Surrogate-model predictions

## wurtzite AlN, Si replacing an Al atom next to a Mn_i interstitial
ML-estimated HSE06 results
binding energy of the neutral pair: 1.08 eV

## monoclinic ZrO2 in P21/c, Sc on Zr's site next to Sn on Zr's site
surrogate HSE06 results
binding energy of the complex formed via Sc_Zr(0) + Sn_Zr(0) → Sc_Zr–Sn_Zr(0): 0.13 eV

## hexagonal GaN, 1NN complex of P on the N sublattice with Sn substituting for Ga
ML-HSE06 results
binding energy (positive if they attract) (P_N(0) + Sn_Ga(+1) → P_N–Sn_Ga(+1)): -0.06 eV

## SiGe, ordered as zinc blende (the real alloy is random), Sb substituting for Si next to a W atom occupying a Ge site
estimated HSE06 results
reaction energy gain for Sb_Si(+1) + W_Ge(0) → Sb_Si–W_Ge(+1): 0.51 eV

## cubic BAs in F-43m, complex of interstitial iron and a Li_i interstitial
ML-estimated HSE06 results
binding energy (positive if they attract) (Fermi level at the conduction band's bottom): 0.32 eV

## α-quartz SiO2, nearest-neighbor pair of Sr in place of one Si atom and Al in place of one Si atom
surrogate HSE06 results
binding energy with pair and constituents neutral: 1.96 eV

## cubic ZnTe, Cl atom occupying a Te site paired with Re substituting for Zn
ML-predicted HSE06 results
binding energy (Fermi level at the valence band's top): -0.03 eV

## tetragonal SrTiO3, interstitial H beside N substituting for O
ML-estimated HSE06 results
binding energy for all-neutral constituents: 2.36 eV

## CuAu-I ordered InGaAs2 in P-4m2, Mg on Ga's site next to Si on In's site, an ordered alloy
ML-estimated HSE06 results
E_B (neutral): 1 eV

## α-Al2O3, Ti on Al's site next to interstitial Co
ML-predicted HSE06 results
energy gain upon Ti_Al(+1) + Co_i(+1) → Ti_Al–Co_i(+2): -0.18 eV

## polar orthorhombic HfO2, Lu on Hf's site next to Ta on Hf's site
ML-predicted HSE06 results
energy gain upon Lu_Hf(-1) + Ta_Hf(-2) → Lu_Hf–Ta_Hf(-3): -0.07 eV

## cubic BN, Nb_B-V_N pair
estimated HSE06 results
binding energy for E_F pinned at mid-gap: 2.95 eV

## InGaZnO4 in P2/m, Ta on Ga's site next to a vacancy of O, an ordered alloy
estimated HSE06 results
binding energy (positive if they attract) (Ta_Ga(+2) + v_O(+2) → Ta_Ga–v_O(+4)): -1.23 eV

## romarchite (SnO), vanadium at an interstitial site paired with a Sn vacancy
ML-predicted HSE06 results
binding energy (positive if they attract) (between neutral defects): 4.18 eV

## HfZrO4 in Pc, Cu on Zr's site next to In on Zr's site, an ordered alloy
surrogate HSE06 results
reaction energy gain for Cu_Zr(-1) + In_Zr(-1) → Cu_Zr–In_Zr(-2): 0.2 eV

## 4H-SiC, Sc on C's site next to interstitial N
surrogate HSE06 results
binding energy of the -1 complex: 0.75 eV

## zinc-blende ZnSe, B_Zn-Ca_Zn pair
ML-HSE06 results
binding energy of the +1 complex: 0.3 eV

## C in Fd-3m, H_i interstitial beside a Ru_C substitution
ML-estimated HSE06 results
neutral binding energy: 2.39 eV

## bulk 2H-WSe2, substitutional Na on the W sublattice next to O on the Se site
ML-HSE06 results
complex binding energy, Na_W(-1) + O_Se(0) → Na_W–O_Se(-1): 1.18 eV

## Si, complex of the vanadium interstitial and the Cr interstitial
estimated HSE06 results
association energy for Crᵢ (q = +1) + vanadiumᵢ (q = +1) -> (Crᵢ–vanadiumᵢ) (q = +2) (> 0 is attractive): 0.33 eV

## Si2N2O in Cmc21, O on N's site next to interstitial Na
ML-HSE06 results
binding energy evaluated at the valence band's top: -1.11 eV

## β-Si3N4 in P63/m, Lu on Si's site next to interstitial H
ML-estimated HSE06 results
binding energy (positive if they attract) (Lu_Si(0) + H_i(+1) → Lu_Si–H_i(+1)): 0.72 eV

## beta-Ga2O3, first-neighbour pair formed by a single Mo atom replacing Ga and an extra O atom between lattice sites
estimated HSE06 results
complex binding energy for total charge 0: 1.49 eV

## hafnon, HfSiO4, F at an O site beside Be on the Hf site
surrogate HSE06 results
defect-pair binding energy for Be_Hf(-2) + F_O(-1) → Be_Hf–F_O(-3): -0.25 eV

## wurtzite BeO, nearest-neighbour pair of Be substituting for O and an interstitial Cl atom
ML-predicted HSE06 results
binding energy (positive if they attract) (Be_O(0) + Cl_i(+1) → Be_O–Cl_i(+1)): 3.97 eV

## cubic Sc2O3 in Ia-3, Ca_Sc-Mn_Sc complex
estimated HSE06 results
binding energy (positive if they attract) (Fermi level at mid-gap): 0.22 eV

## zinc-blende InP, Se_P-Cu_i complex
ML-predicted HSE06 results
reaction energy gain for Se_P(+1) + Cu_i(+1) → Se_P–Cu_i(+2): -0.37 eV

## rutile SnO2, nearest-neighbour pair of the F_O substitutional defect and B on the Sn sublattice
surrogate HSE06 results
complex binding energy with E_F at the conduction band's bottom: 1.15 eV

## 2H-MoS2 in P63/mmc, S vacancy in the first coordination shell of Br at a site normally held by S
surrogate HSE06 results
neutral-state association energy: 1.13 eV

## zircon, ZrSiO4, Al_Si-In_Zr pair
estimated HSE06 results
energy lowering upon pairing, Al_Si(-1) + In_Zr(-1) → Al_Si–In_Zr(-2): -0.3 eV

## quartz-type GeO2, nearest-neighbour pair of an interstitial H atom and the La_Ge substitutional defect
surrogate HSE06 results
binding energy at E_F = the conduction band's bottom: 0.28 eV

## zinc-blende GaAs in F-43m, B-on-Ga substitution directly beside an interstitial Fe atom
ML-predicted HSE06 results
equilibrium binding energy at the valence band's top: 0.14 eV